Surrogate-model predictions

crystal, space group, case, functional, remark, result
wurtzite aluminum nitride, P63mc, Y incorporated on the Al sublattice complexed with Sc incorporated on the Al sublattice, ML-predicted HSE06, shallow levels aren't counted, trap level Et − Ev (0/-) 5.48 eV
wurtzite gallium nitride, -, P incorporated on the N sublattice complexed with Hf incorporated on the Ga sublattice, estimated HSE06, -, binding energy for neutral pair from neutral constituents (> 0 is attractive) -0.22 eV
4H-silicon carbide, P63mc, F incorporated on the C sublattice complexed with Au incorporated on the C sublattice, surrogate HSE06, shallow levels aren't counted, trap level Et − Ev (+/0) 1.36 eV
bixbyite In2O3, Ia-3, As on O's site next to Ti on In's site, ML-predicted HSE06, -, binding energy for (As(O)-Ti(In))[2+] formed from As(O)[+] + Ti(In)[+] (> 0 is attractive) 0.3 eV